Output of a DFT surrogate for real and hypothetical materials

Compound	Space group	Case	Method	E_vac − E_CBM [eV]
CdMnSe2	Cm	(11-3)-oriented surface, from the bulk band edges	ML-r²SCAN+rVV10	4.40
Ba2ZnTeO6	I4/m	(101)-oriented surface, from the bulk band edges	ML-r²SCAN	3.04
Sr6Si3N8	P-1	(011)-oriented surface, from the bulk band edges	ML-r²SCAN	-0.19
SrSe	Pm-3m	(111)-oriented surface, from the bulk band edges	ML-HSE	2.10
PdO2	Pnnm	(110)-oriented surface, from the bulk band edges	ML-r²SCAN	7.43
Cd2GeSiAs4	I-4	(001) surface, from the bulk band edges	ML-r²SCAN	4.49
Y2O2Se	C2/m	(100) surface, from the bulk band edges	ML-r²SCAN	2.21
CuGaNbS4	I-4	(100) surface, from the bulk band edges	ML-HSE	4.80
BaSrCa2S4	P2/m	(010)-oriented surface, from the bulk band edges	ML-HSE	1.95
BaScSe3	C2/m	(010)-oriented surface, from the bulk band edges	ML-HSE	3.46
Rb2WO4	Pnma	(101) surface, from the bulk band edges	ML-HSE	0.89
Ca5Ge2As6	Pbam	(110)-oriented surface, from the bulk band edges	ML-r²SCAN+rVV10	2.43
CaGe4PbF12	P6222	(11-22)-oriented surface, from the bulk band edges	ML-HSE	2.02
Sr2Zn3O5	Cmmm	(100)-oriented surface, from the bulk band edges	ML-r²SCAN	2.59
Sr3Y2V2In6O20	R-3m	(10-11)-oriented surface, from the bulk band edges	ML-HSE	3.00
fluor-topaz (Al2SiO4F2)	-	(100)-oriented surface, from the bulk band edges	ML-HSE	3.37
Na3NbS4	Pnma	(001)-oriented surface, from the bulk band edges	ML-HSE	2.53
Ni3SrO4	R-3m	(01-15)-oriented surface, from the bulk band edges	ML-HSE	1.26
Tl3SbO4	P63	(10-10) surface, from the bulk band edges	ML-r²SCAN	2.95
Sr2CuInO3S	P4/nmm	(101)-oriented surface, from the bulk band edges	ML-r²SCAN	2.29
NiNb3O8	P21/c	(10-1)-oriented surface, from the bulk band edges	ML-r²SCAN	4.43
NpGaF3	C222	(001) surface, from the bulk band edges	ML-HSE	2.77
ScP	P63mc	(10-10)-oriented surface, from the bulk band edges	ML-HSE	3.71
BaAg2SnS4	I222	(010)-oriented surface, from the bulk band edges	ML-HSE	4.03
ZnGe2F6	C2/m	(001)-oriented surface, from the bulk band edges	ML-r²SCAN+rVV10	2.63
Y3GaO6	Cmc21	(010)-oriented surface, from the bulk band edges	ML-HSE	2.55
NaGd2AsO6	P21/c	(112)-oriented surface, from the bulk band edges	ML-r²SCAN	1.70
Mg3Be3Mo2H14	Imma	(130)-oriented surface, from the bulk band edges	ML-r²SCAN	2.74
Ca4Sn3O10	I4/mmm	(001) surface, from the bulk band edges	ML-r²SCAN	2.34
NaSbF4	P213	(210)-oriented surface, from the bulk band edges	ML-r²SCAN	1.83
AgFe(SeO4)2	C2/m	(100) surface, from the bulk band edges	ML-HSE	6.59
SHfO3	R-3	(10-14)-oriented surface, from the bulk band edges	ML-HSE	2.37